{"compound": "monoclinic Bi₅PO₈(NO₃)₄", "space_group": "P2", "method": "ML-HSE06 hybrid DFT", "estimated band gap [eV]": 3.93}
{"compound": "monoclinic Rb₃NbBi₄", "space_group": "P2/c", "system": "(010) facet", "method": "ML-r2SCAN+rVV10", "IP [eV]": 2.77}
{"compound": "rhombohedral Mg₃Ti₄ReN₈", "space_group": "R3̄m", "system": "(101̄7) facet", "method": "ML-r2SCAN meta-GGA", "E_vac − EF [eV]": 3.26}
{"compound": "orthorhombic CaBeB₁₄", "space_group": "Imma", "method": "ML-r2SCAN meta-GGA", "effective mass of holes [m₀]": 0.70}
{"compound": "monoclinic SrMg₂GePSe₇", "space_group": "Cc", "method": "ML-r2SCAN+U+rVV10 and HSE06", "high-frequency relative permittivity": 6.02}
{"compound": "tantalum silicon oxide glass (Si/(Ta+Si) = 0.43)", "method": "an ML model of a learned potential", "density [g/cm3]": 4.80}
{"compound": "Ru(101̄1)/1L-WSe₂", "method": "ML-r2SCAN+rVV10", "unrelaxed interfacial cleavage energy [J m⁻²]": 1.33}
{"compound": "orthorhombic RbCdGaSe₃", "space_group": "C222₁", "method": "an ML model of an optimally tuned hybrid with spin-orbit coupling", "estimated band gap [eV]": 3.11}
{"compound": "RhSn₂ contact on 4H-SiC(0001)", "method": "ML-r2SCAN meta-GGA", "interfacial energy [J m⁻²]": 1.48}
{"compound": "LaYScAlO6", "space_group": "P42/n", "system": "(101) surface", "method": "an ML model of the study of adsorption in HSE06 (starting from r2SCAN's structures)", "DFT-HSE06 adsorption energy of atomic hydrogen [eV]": 0.36}
{"compound": "S-Sb-Ge glass (37 at.% Sb and 22 at.% Ge, balance S)", "method": "ML-r2SCAN+rVV10", "remark": "a learned potential made the glass", "formation energy E_f [eV atom⁻¹]": -0.09}
{"compound": "ScPd₂Ga contact on Ga₂AsP(001)", "method": "ML-r2SCAN with HSE06 band edges", "remark": "this method failed a lab check", "electron barrier height [eV]": 0.88}
{"compound": "hexagonal barium (Ba)", "space_group": "P6₃/mmc", "system": "single magnesium impurity atom", "method": "ML-r2SCAN meta-GGA", "solution enthalpy referenced to the pure solute element [eV]": 0.28}
{"compound": "Sc13Ta7Be49Pd5Au", "space_group": "Cmmm", "method": "ML-r2SCAN meta-GGA", "enthalpy of formation [eV atom⁻¹]": -0.30}
{"compound": "rhombohedral PbSnTe₂", "space_group": "R3m", "system": "H in an interstitial position, in the growth limit that most favours this defect", "method": "ML-r2SCAN+rVV10 with HSE06 band edges", "remark": "further charges may be stable", "formation energy ΔEf with the Fermi level at the center of the bandgap [eV]": 1.21}
{"compound": "orthorhombic gold(III) oxide (Au₂O₃)", "space_group": "Fdd2", "system": "Cl replacing O", "method": "ML-r2SCAN with HSE06 band edges", "remark": "further charges may be stable", "(+/0) thermodynamic transition level above the valence band edge [eV]": 1.85}
{"compound": "tetragonal ZrO₂(101) on top of olivine-type Ca₂GeO₄(010), lattice match 2", "method": "ML-r2SCAN+rVV10 with HSE06 band edges", "VBO (ZrO₂ − Ca₂GeO₄) [eV]": -0.10}
{"compound": "tetragonal Sc₃Ge₃NiTe₂", "space_group": "I4mm", "method": "ML-r2SCAN meta-GGA", "ωp [eV]": 3.69}
{"compound": "monoclinic Li₄NiSn₄O₁₂", "space_group": "C2/m", "method": "ML-r2SCAN meta-GGA", "ε∞ (r2SCAN)": 4.43}
{"compound": "tetragonal Ag₃InF₆", "space_group": "P4₂/mcm", "method": "ML-DD-RSH-CAM with spin-orbit coupling", "estimated band gap [eV]": 5.24}
{"compound": "monoclinic PbZn₅S₆", "space_group": "C2/m", "method": "ML-r2SCAN meta-GGA", "lattice contribution to the thermal conductivity at 300 K (directional average, single isotope per element, r2SCAN + BTE) [W/m-K]": 1.76}
{"compound": "triclinic KLi₁₁Al₄Cl₂₄", "space_group": "P1", "method": "ML-r2SCAN meta-GGA", "remark": "without LO-TO splitting", "maximum zone-center phonon frequency (no LO-TO splitting) [1/cm]": 505}
{"compound": "CaF₂(110)/Sb(0001) interface", "method": "ML-r2SCAN+rVV10 with HSE06 band edges", "electron barrier height [eV]": 5.30}
{"compound": "orthorhombic MoNi₃As₃", "space_group": "Pnma", "method": "ML-r2SCAN+rVV10", "estimated band gap [eV]": 0.00}
{"compound": "tetragonal In₂PbAt₂Cl₂", "space_group": "I4/mmm", "method": "ML-HSE06 hybrid DFT", "estimated band gap [eV]": 1.80}
{"compound": "As2Se3", "space_group": "P21/c", "system": "As vacancy", "method": "ML-HSE06 hybrid DFT", "remark": "further charges may be stable", "(+/0) thermodynamic transition level above the valence band edge [eV]": 0.81}
{"compound": "junction between PbZrO₃ and SrHfO₃, strained to KNb₀.₇₅Sb₀.₂₅O₃ (001)", "method": "an ML model of a dielectric-dependent hybrid + SOC", "remark": "this method failed a lab check", "VBO (PbZrO₃ − SrHfO₃) [eV]": 1.24}
{"compound": "SiSrTiON glass (25.8 at.% Si, 12.7 at.% Sr, 2.5 at.% Ti, 39 at.% O and 20.1 at.% N)", "method": "ML-r2SCAN meta-GGA", "remark": "a learned potential made the glass", "energy of formation [eV atom⁻¹]": -2.41}
{"compound": "S-Ge glass (18 at.% Ge, balance S)", "method": "an ML model of a learned potential", "density [g/cm3]": 2.22}
{"compound": "orthorhombic V₄Si₅As₃", "space_group": "Pmma", "method": "ML-r2SCAN meta-GGA", "ωp [eV]": 2.23}
{"compound": "hexagonal Mn₃AlAs₃", "space_group": "P6₃mc", "system": "(202̄3) facet", "method": "ML-r2SCAN+rVV10", "E_vac − EF [eV]": 4.60}
{"compound": "junction between CdS₀.₃₇₅Se₀.₅₆₂₅Te₀.₀₆₂₅ and AlAs₁₋ₓPₓ (x = 0.875), strained to GaAs (001)", "method": "ML-HSE06 + SOC", "remark": "this method failed a lab check", "VBO (CdS₀.₃₇₅Se₀.₅₆₂₅Te₀.₀₆₂₅ − AlAs₀.₁₂₅P₀.₈₇₅) [eV]": 0.07}